Surrogate-model predictions

{"compound": "bixbyite In2O3", "system": "Sr on In's site next to Zn on In's site", "method": "ML-predicted HSE06", "remark": "shallow levels aren't counted", "0/-1 level relative to the VBM [eV]": 1.26}
{"compound": "cubic GaAs", "system": "nearest-neighbour pair of Te on the As sublattice and one F atom in an interstitial position", "method": "ML-HSE06", "binding energy for all-neutral constituents [eV]": 1.69}